# ML estimates for materials that may not exist (not simulated directly)

Q: What does ML-r²SCAN give for Ni5Au4Ga6 (I4/mmm, no. 139)?
A: The formation energy per atom is -0.25 eV atom⁻¹.

Q: What does ML-r²SCAN with HSE06's shift give for amorphous Ta2O5/Y2O3-doped ZnO (17.1 mol% Ta2O5 and 4.9 mol% Y2O3) (remark: a learned potential made the glass; this method failed a lab check)?
A: The predicted optical gap E_opt from Tauc extrapolation is 4.10 eV.

Q: What does ML-r²SCAN give for NaAlTe2 (I-42d, no. 122)?
A: The high-frequency dielectric constant ε_∞ (r2SCAN) is 5.20.

Task: estimate the ML-r²SCAN+rVV10 with HSE06 band edges result for monolayer BiOI on NbN(100) (remark: this method failed a lab check).
Answer: E_c − E_F at the interface -0.77 eV

Q: What does ML-r²SCAN give for crystalline ZrLuC2 on amorphous HfO2 (remark: a learned potential made the glass)?
A: The unrelaxed work of separation is 3.70 J/m^2.

Q: What does ML-r²SCAN give for Zn2Si2As3P (P-1)?
A: The direction-averaged phonon thermal conductivity of the isotopically pure crystal at 300 K from the Boltzmann transport equation with r2SCAN is 19.1 W/mK.

Task: estimate the ML-r²SCAN+rVV10 result for amorphous S25Sb27Te48 (remark: a learned potential made the glass).
Answer: mass density 5.22 g cm⁻³

Task: estimate the ML-r²SCAN+rVV10 with HSE06 band edges result for an Ag2ZnSnS4(001)/AlInAs2(001) [zincblende (100)] heterostructure.
Answer: band offset VBM(film) − VBM(substrate) -1.06 eV